Q: What does ML-r²SCAN give for Bi2Ce2O7(001) (C2/c)?
A: The estimated surface band gap is 1.92 eV.

Q: What does ML-r²SCAN give for C21H17AsO(100) (P2_1)?
A: The estimated surface band gap is 2.71 eV.

Task: estimate the ML-r²SCAN+rVV10 result for Mg2HgSe3(010) (Cc).
Answer: estimated surface band gap 1.69 eV

Task: estimate the ML-r²SCAN+U result for potassium copper fluoride(411) (I4/mcm).
Answer: estimated surface band gap 0.91 eV